Values estimated by a neural network for possibly hypothetical materials (not calculations).

TiMoMnRu3Nb2(312) (Cmme) was studied in ML-r2SCAN, where its surface energy equals 2.7 J/m².
Within ML-r2SCAN, Cu4Au5Ge (P4/mmm) is found to have a plasma frequency of 6.9 eV.
the In0.125Ga0.875Sb/In0.375Ga0.625P0.375Sb0.625 heterojunction on InP(001) was studied in ML-HSE06 with spin–orbit coupling (remark: this method failed a lab check), where its hole barrier from the first layer into the second equals 0.4 eV.
Ba3Fe40Sn2P20 (Cm) was studied in ML-r2SCAN, where its predicted band gap equals 0.0 eV.
Within ML-RPBE, Nb5W5Mo2(010) (C2/m) is found to have an adsorption energy of OH by RPBE of -1.5 eV.
Ba2Be2Al2O7(11-22) (P312) was studied in ML-r2SCAN, where its ionization potential equals 4.9 eV.
W2B on InAs(001) was studied in ML-r2SCAN, where its interface energy equals 1.9 J/m².
Y-site La (La_Y) in Y2O3 (C2/m) (growth conditions most conducive to defect formation) was studied in ML-r2SCAN with HSE06 band edges (remark: further charges may be stable), where its formation energy with Fermi level in mid gap equals 0.9 eV.
Rh vacancy diffusion in Sc5Rh6Cu (Immm) (path: the easiest) was studied in ML-r2SCAN on a learned potential's paths, where its migration barrier equals 2.0 eV.
Within ML-r2SCAN, amorphous Y66Ta26Bi8 oxide (remark: a learned potential made the glass) is found to have a static dielectric constant of 21.
ScO_x-inserted amorphous SiO2/HfO2 at a cation dose of 10.9×10¹⁴ cm⁻² was studied in ML-r2SCAN (remark: a learned potential made the glass; this method failed a lab check; the HfO2 is largely crystalline), where its threshold shift equals -0.12 V.
Within ML-HSE06, C2H24Co2Br22In8 (P-1) is found to have a predicted band gap of 2.9 eV.
TiBi2 (I4/mmm) was studied in ML-r2SCAN+rVV10, where its formation energy equals -0.1 eV per atom.
Within ML-HSE06, amorphous Sr49Si29Ti22 oxide (remark: a learned potential made the glass) is found to have a predicted gap with tail states of 4.8 eV.
A native Ca interstitial (Ca_i) in CaDy2O4 (Fd-3m) was studied in ML-r2SCAN with HSE06 band edges (remark: further charges may be stable; 4f levels left out), where its transition level above valence band (+1/0) equals 5.3 eV.
Within ML-r2SCAN+U+rVV10, Tl4TiSnO6(010) (P2_1/m) (from the bulk band edges) is found to have an ionization potential of 4.8 eV.